Estimates from a network trained on simulations for known or invented materials

Q: What does ML-DFT (r2SCAN) give for Ca$_2$Ce$_6$Er$_3$Tl$_5$ (space group R-3m, no. 166)?
A: The Young's modulus E is 65 GPa.

Task: estimate the ML-r2SCAN+rVV10 result for C$_4$H$_{16}$Te$_4$S$_2$O$_2$Pb (space group P2$_1$/c, no. 14).
Answer: Young's modulus E 20.1 GPa

Task: estimate the ML-r2SCAN+rVV10 result for In$_6$Li$_9$MgMnPd$_7$ (space group Cm, no. 8).
Answer: Young's modulus E 83 GPa

Q: What does ML-DFT (r2SCAN) give for Y$_2$MnIn$_9$ (space group P4/mmm)?
A: The Young's modulus E is 69 GPa.